Formula	Space group	Functional	Result
AlPO3	R3	ML-DFT (r2SCAN)	stiffness coefficient c11 162 GPa
TlInCl₃	R3, no. 146	ML-r2SCAN+rVV10 shifted to the HSE06 gap	zero-frequency electronic refractive index 1.99
CrTi2N3	P4/nmm	ML-DFT (r2SCAN)	crystal density 5.59 g/cm3
film of TiC(100) (Fm3̄m) on RuO₂(110) (P4₂/mnm), fit 2	-	ML-r2SCAN+rVV10	junction contact potential -0.94 eV
Pm-3m SrZrO3(100) on I4mm BaSrTi2O6(110) [perovskite (100)]	-	ML-r2SCAN+rVV10 with HSE06 band edges	conduction band discontinuity ΔEc (positive if higher in the film) 1.35 eV
C13H17NO3S3	P-1	ML-r2SCAN+rVV10 shifted to the HSE06 gap	constringence 19.3
MnRh₄Ge₂	R3̄m, no. 166	ML-DFT (r2SCAN)	N(EF) with SOC 0.325 per eV per atom
wurtz-stannite Ag₂ZnSiS₄	-	ML-DFT (r2SCAN)	hole DOS effective mass 1.74 m₀
Ca₂BiCl	I4₁/amd, no. 141	ML-r2SCAN+rVV10	net spin moment 0.000 μB/atom
CdTiO3	R-3c	ML-DFT (r2SCAN)	upper limit of the phonon spectrum 775 cm⁻¹
Sc₄MgRuGa₂	R3̄m, no. 166	ML-DFT (r2SCAN)	stiffness coefficient c33 168 GPa
La2Ir3ZnAs4	P-4m2	ML-DFT (r2SCAN)	real part ε1 of the complex permittivity for 633 nm light 3.0
CaIrBi₃	Pmn2₁, no. 31	ML-r2SCAN+rVV10	E_coh with spin-orbit coupling 3.30 eV/atom
film of SiO₂(100) (P4₁2₁2) on SnWO₄(100) (Pnna), fit 2	-	ML-r2SCAN+rVV10	interfacial dipole energy 1.36 eV
AcCrO4	I41/amd	ML-DFT (r2SCAN)	E_coh per atom 5.91 eV/atom
Na₂SnO₃	C2/c, no. 15	ML-DFT (r2SCAN)	stiffness coefficient c44 51.7 GPa